Rough figures, taken from calculations and perturbed at random

formula; system; theory; complex binding energy ((Hf_Al–Y_Al)^{•} from Hf_Al^{•} + Y_Al^{×}, energy released on pairing) [eV]
alpha-Al2O3; yttrium–hafnium complex (Y_Al–Hf_Al); approximate HSE06; 0.3